crystal, space group, case, functional, remark, result
"glassy Sn–Zn–Al–Si–O (12 at.% Sn, 11.6 at.% Zn, 8.5 at.% Al, 6.6 at.% Si and 61.4 at.% O)", -, -, ML-r2SCAN+rVV10, a learned potential made the glass, E_form -2.24 eV/atom
cubic Co7Zr, "Fm-3m, cubic", (3 3 1) facet, "ML-BEEF-vdW, on RPBE's structures", -, BEEF-vdW hydrogen adsorption energy E_ads -0.60 eV
rhombohedral Sr3Sc4Se9, "R3, rhombohedral", -, ML-DFT-r2SCAN, -, high-frequency dielectric constant ε_∞ (r2SCAN) 7.21
orthorhombic CaEu4O6, "Cmcm, orthorhombic", (1 3 0) facet, ML-DFT-r2SCAN, -, surface energy per unit area 0.85 J m-2